These calculated values have been blurred a little, so none is exact

[approximate hybrid DFT (HSE06)] orthorhombic HfO₂ (space group Pca2₁, no. 29), Ta substitutional on Hf next to a H interstitial (Ta_Hf–Hᵢ): E_bind (> 0 is attractive) for Ta_Hf[+1] + Hᵢ[+1] -> (Ta_Hf–Hᵢ)[+2] = -0.2 eV
[approximate hybrid DFT (HSE06)] monoclinic ZrHfO₄ (space group Pc, no. 7), C substitutional on O next to a Ga substitutional on Hf (C_O–Ga_Hf), ordered alloy phase: E_bind (> 0 is attractive) for C_O[+2] + Ga_Hf[-1] -> (C_O–Ga_Hf)[+1] = 2.5 eV